Estimates for ideal, clean interfaces

We ran surrogate r2SCAN+rVV10 on cubic Fe (111)/cubic LaS (100) and found that its work of separation is 1.36 J/m².
When Fm-3m Rb2Te(111) on I-42d AgAlS2(103) is calculated with surrogate r2SCAN+rVV10, the work of separation is 0.52 J/m².
We ran surrogate r2SCAN+rVV10 on cubic ScPt (111)/cubic Ir (110) and found that its work of separation is 4.85 J/m².
We ran surrogate r2SCAN+rVV10 on orthorhombic YSi (010)/cubic InAs (111)A (remark: this method failed a lab check: work of separation) and found that its work of separation is 1.62 J/m².
We ran surrogate r2SCAN+rVV10 on tetragonal HfSiS (001)/rhombohedral RbTmS₂ (101̄4) (remark: this method failed a lab check: work of separation) and found that its work of separation is 0.39 J/m².
When tetragonal Gd₂BiO₂ (001)/cubic CdSe (100) is calculated with surrogate r2SCAN+rVV10 (remark: this method failed a lab check: work of separation), the work of separation is 1.86 J/m².
We ran surrogate r2SCAN+rVV10 on rhombohedral KPrO₂ (101̄4)/cubic LiI (100) and found that its work of separation is 0.47 J/m².
When cubic CoAl (110)/cubic TlCl (110) is calculated with surrogate r2SCAN+rVV10 (remark: this method failed a lab check: work of separation), the work of separation is 0.66 J/m².
When orthorhombic Cu₃AsS₄ (110)/4H SiC (101̄0) is calculated with surrogate r2SCAN+rVV10, the work of separation is 2.23 J/m².
When Im-3m Na(111) on I4/mmm NbGa3(112) is calculated with surrogate r2SCAN+rVV10, the work of separation is 1.13 J/m².
We ran surrogate r2SCAN+rVV10 on TaN (112̄0) [P6̄2m]/rhombohedral NaScO₂ (101̄4) (remark: this method failed a lab check: work of separation) and found that its work of separation is 0.56 J/m².
When hexagonal YSi₂ (101̄1)/cubic Au (100) is calculated with surrogate r2SCAN+rVV10, the work of separation is 2.21 J/m².
We ran surrogate r2SCAN+rVV10 on Pnma Pd3B(001) on Fm-3m KF(100) (remark: this method failed a lab check: work of separation) and found that its work of separation is 0.41 J/m².
When the MgGa₂O₄ (001)–Pb (001) interface is calculated with surrogate r2SCAN+rVV10 (remark: this method failed a lab check: a work of adhesion's change between two substrates), the work of separation is 0.44 J/m².
When rhombohedral B (101̄1)/trigonal Mg₄Nb₂O₉ (0001) is calculated with surrogate r2SCAN+rVV10, the work of separation is 2.53 J/m².
When Pnma CaSnO3(010) on P4/nmm SrHCl(001) is calculated with surrogate r2SCAN+rVV10, the work of separation is 0.84 J/m².
We ran surrogate r2SCAN+rVV10 on tetragonal Ta₃B₂ (110)/orthorhombic Ti₃B₄ (001) and found that its work of separation is 4.26 J/m².
When trigonal Sc₂C (0001)/cubic Cr (110) is calculated with surrogate r2SCAN+rVV10, the work of separation is 2.84 J/m².
We ran surrogate r2SCAN+rVV10 on Cmc21 MoP2(010) on Fm-3m HfN(100) and found that its work of separation is 2.05 J/m².
When Pm-3m MgAu(111) on P42/mnm SnO2(110) is calculated with surrogate r2SCAN+rVV10 (remark: this method failed a lab check: work of separation), the work of separation is 1.83 J/m².
When Fm-3m TiN(100) on Pna21 ZnCl2(010) is calculated with surrogate r2SCAN+rVV10 (remark: this method failed a lab check: work of separation), the work of separation is 0.69 J/m².
We ran surrogate r2SCAN+rVV10 on rhombohedral Bi (011̄2)/cubic Fe₄N (111) and found that its work of separation is 2.57 J/m².
When orthorhombic CaAg (010)/cubic HoTl (100) is calculated with surrogate r2SCAN+rVV10, the work of separation is 1.63 J/m².
We ran surrogate r2SCAN+rVV10 on cubic Al (110)/hexagonal YSi₂ (112̄0) and found that its work of separation is 1.37 J/m².
When cubic Pd (111)/cubic BaF₂ (111) is calculated with surrogate r2SCAN+rVV10 (remark: this method failed a lab check: work of separation), the work of separation is 0.63 J/m².
We ran surrogate r2SCAN+rVV10 on cubic Na (100)/tetragonal V₅Si₃ (100) and found that its work of separation is 1.39 J/m².
We ran surrogate r2SCAN+rVV10 on cubic BaMoO₃ (100)/cubic CuI (100) (remark: this method failed a lab check: work of separation) and found that its work of separation is 0.78 J/m².
We ran surrogate r2SCAN+rVV10 on tetragonal In (101)/tetragonal MnPt (110) and found that its work of separation is 2.37 J/m².
We ran surrogate r2SCAN+rVV10 on Ru(0001) on TaSi2(10−11) (C40 structure) (remark: this method has passed no lab check, and failed one on pairs that react) and found that its work of separation is 4.55 J/m².
When Pnma IrGe(001) on P3221 SiO2(10-10) is calculated with surrogate r2SCAN+rVV10 (remark: this method failed a lab check: work of separation), the work of separation is 1.9 J/m².
We ran surrogate r2SCAN+rVV10 on cubic LaS (100)/monoclinic Ni₃Sn₄ (001) and found that its work of separation is 1.71 J/m².
We ran surrogate r2SCAN+rVV10 on cubic ScB₁₂ (110)/cubic MgPd (110) and found that its work of separation is 2.96 J/m².